Crystal	Symmetry	System	Method	Remark	Result
ZrF4	P21/c	interstitial Cl	an ML model of the study of a defect (r2SCAN, against HSE06's band edges, with one trapped carrier's self-interaction removed)	further charges may be stable	defect formation energy E_f (EF at midgap, most favorable chemical potentials) 3.83 eV
Sr₅P₈	C2/m	C_P center, in the growth that favours it most	ML-r2SCAN+rVV10 with HSE06 band edges	further charges may be stable	defect formation enthalpy with the Fermi energy at midgap 2.92 eV